# Properties predicted by machine learning for possibly hypothetical materials (not first-principles results)

- Sr6Zn3Br3ClO6F2 (I4/mmm): ML-r²SCAN hole effective mass mh* 0.87 m₀
- Bi3SbS6 (P2_1, monoclinic): ML-r2SCAN+rVV10 hole effective mass mh* 1.46 m₀
- USc2Tl3Te6 (C2/m, monoclinic): ML-r2SCAN+rVV10 hole effective mass mh* 3.01 m₀
- K2Zn3Se4 (Pnma): ML-r2SCAN+rVV10 hole effective mass mh* 1.13 m₀
- Co2MoTiGe2 (P-4m2, tetragonal): ML-r2SCAN+rVV10 hole effective mass mh* 1.16 m₀
- Zn2SiPo4 (Pnma, orthorhombic): ML-r²SCAN hole effective mass mh* 0.41 m₀
- K3Mg2O4 (Cmcm): ML-r²SCAN hole effective mass mh* 6.6 m₀
- In31FeO48 (R-3, rhombohedral): ML-r²SCAN hole effective mass mh* 8.9 m₀
- MgAlOP (Pca21): ML-r²SCAN hole effective mass mh* 0.87 m₀
- Sm7ScO12 (C2/c): ML-r²SCAN hole effective mass mh* 5.5 m₀
- Ag2ZnGeSe4 (Cmme): ML-r²SCAN hole effective mass mh* 0.63 m₀
- CH3EuO7S (P43): ML-r2SCAN+rVV10 hole effective mass mh* 11.2 m₀